Crystal  Space group  Case  Method  Remark  E(0/-) - E$_{VBM}$ [eV]
Li$_{3}$Y$_{2}$ScS$_{6}$  C2/m, monoclinic  S antisite on the Sc site  ML-r2SCAN+rVV10 with HSE06 band edges  further charges may be stable  1.34
AgInCr$_{4}$S$_{8}$  F$\bar{4}$3m, cubic  Sr incorporated on the Ag sublattice  ML-r2SCAN+rVV10 with HSE06 band edges  further charges may be stable  1.81
silicon(IV) selenide  P2$_{1}$/c, monoclinic  Al incorporated on the Si sublattice  ML-DD-RSH-CAM  further charges may be stable  0.93
LiBa$_{4}$GaSb$_{4}$  P2$_{1}$, monoclinic  Sb vacancy  ML-hybrid DFT (HSE06)  further charges may be stable  0.98
Ca$_{4}$Al$_{2}$Si$_{2}$O$_{11}$  C2, monoclinic  Mg incorporated on the Al sublattice  ML-hybrid DFT (HSE06)  further charges may be stable  0.74
lead(II) carbonate  Pnma, orthorhombic  N incorporated on the O sublattice  ML-hybrid DFT (HSE06)  further charges may be stable  1.75
CuPtIrS$_{4}$  Imma, orthorhombic  Ir vacancy  ML-r2SCAN+rVV10 with HSE06 band edges  further charges may be stable  0.60
Na$_{2}$AgF$_{4}$  P2$_{1}$/c, monoclinic  Al incorporated on the Na sublattice  ML-hybrid DFT (HSE06)  further charges may be stable  3.39
KNa$_{2}$BO$_{3}$  Pmmn, orthorhombic  Be incorporated on the B sublattice  ML-r2SCAN with HSE06 band edges  further charges may be stable  2.23
Er$_{3}$KTeS$_{7}$  P31m, trigonal  Er antisite on the Te site  ML-DD-RSH-CAM  further charges may be stable; 4f levels left out  0.81
Ag$_{2}$MgSnTe$_{4}$  I$\bar{4}$, tetragonal  Sb incorporated on the Sn sublattice  ML-r2SCAN+rVV10 with HSE06 band edges  further charges may be stable  0.99
CuAl$_{2}$(P$_{2}$O$_{7}$)$_{2}$  P2$_{1}$/c, monoclinic  P vacancy  ML-r2SCAN with HSE06 band edges  further charges may be stable  2.31
Mn2ZnGeS4  Pmn21  germanium vacancy  ML-hybrid DFT (HSE06)  further charges may be stable  0.66
Ag$_{2}$Be$_{17}$S$_{18}$  P$\bar{4}$2$_{1}$m, tetragonal  N incorporated on the S sublattice  ML-r2SCAN with HSE06 band edges  further charges may be stable  0.28
orthorhombic lanthanum lutetium oxide  -  Zr incorporated on the Lu sublattice  ML-r2SCAN with HSE06 band edges  further charges may be stable  5.39
beryllium silicon nitride  Pna2$_{1}$, orthorhombic  Li incorporated on the Be sublattice  ML-DD-RSH-CAM  further charges may be stable  1.47
Zn$_{3}$Al$_{14}$O$_{24}$  Cm, monoclinic  N incorporated on the O sublattice  ML-hybrid DFT (HSE06)  further charges may be stable  1.43
InSiTe  R$\bar{3}$m, rhombohedral  Bi incorporated on the Te sublattice  ML-r2SCAN+rVV10 with HSE06 band edges  further charges may be stable  0.05
Ti$_{2}$Pt$_{2}$BiAs  C2/c, monoclinic  Bi vacancy  ML-hybrid DFT (HSE06)  further charges may be stable  0.52
calcium dioxide  Pa$\bar{3}$, cubic  interstitial H atom  ML-r2SCAN with HSE06 band edges  further charges may be stable  1.69
titanium disulphide  I$\bar{4}$2d, tetragonal  Sr incorporated on the S sublattice  ML-r2SCAN with HSE06 band edges  further charges may be stable  1.80
ZnSn$_{2}$O$_{5}$  Cmcm, orthorhombic  N incorporated on the O sublattice  ML-r2SCAN with HSE06 band edges  further charges may be stable  1.31
BeZnSi$_{2}$As$_{4}$  I$\bar{4}$, tetragonal  C incorporated on the As sublattice  ML-r2SCAN with HSE06 band edges  further charges may be stable  0.04
ordered Mg$_{0.75}$Zn$_{0.25}$Te  P$\bar{4}$3m, cubic  Zr incorporated on the Mg sublattice  ML-r2SCAN+rVV10 with HSE06 band edges  further charges may be stable  2.74